Machine-learning estimates, not calculations

tetragonal SnO2 (P42/mnm, no. 136), V(Sn)-mediated Cu(Sn) diffusion, rutile, net charge -6 by ML-estimated HSE06 => migration barrier 1.85 eV
theta-Al2O3 (C2/m, no. 12), lithium–beryllium complex (Li(Al)–Be(i)) by ML-predicted HSE06 => pairing energy (positive = bound) for Li(Al)^2- + Be(i)^0 ⇌ (Li(Al)-Be(i))^2- 0.56 eV
bixbyite Y2O3, nitrogen–fluorine complex (N(O)–F(i)) by ML-HSE06 (remark: shallow levels aren't counted) => (2+/3+) triple donor level above the valence band 1.47 eV
zinc-blende GaAs (F-43m), Si on As's site next to Te on As's site by ML-predicted HSE06 => pairing energy (positive = bound) for neutral defects 1.63 eV
orthorhombic YF3 (Pnma, no. 62), interstitial iron diffusion, orthorhombic, singly positive by surrogate r2SCAN => migration barrier 0.92 eV
cubic CaF2 (Fm-3m, no. 225), V(Ca)-mediated Sc(Ca) diffusion, fluorite-type, singly negative by estimated r2SCAN => migration barrier 2.52 eV
m-ZrO2, lithium–nitrogen complex (Li(i)–N(i)) by ML-predicted HSE06 (remark: shallow levels aren't counted) => (-/0) acceptor level above the valence band 3.38 eV
4H-SiC (P63mc, no. 186), zirconium–hydrogen complex (Zr(C)–H(i)) by ML-HSE06 => pairing energy (positive = bound) for EF at the CBM 0.63 eV
α-quartz SiO2 (P3221), vacancy of O next to interstitial K by ML-estimated HSE06 (remark: shallow levels aren't counted) => (-/0) acceptor level above the valence band 6.39 eV
diamond-cubic Ge (Fd-3m), Ag on Ge's site next to Be on Ge's site by surrogate HSE06 (remark: shallow levels aren't counted) => (2-/-) double acceptor level above the valence band 0.31 eV
rhombohedral LaAlO3 (R-3c, no. 167), gallium–titanium complex (Ga(La)–Ti(La)) by ML-HSE06 => pairing energy (positive = bound) for Ga(La)^2- + Ti(La)^0 ⇌ (Ga(La)-Ti(La))^2- 0.44 eV
BN (F-43m), Cl dopant on a N site complexed with a Cu dopant on a B site by ML-estimated HSE06 => pairing energy (positive = bound) for Cl(N)^2+ + Cu(B)^2- ⇌ (Cl(N)-Cu(B))^0 3.55 eV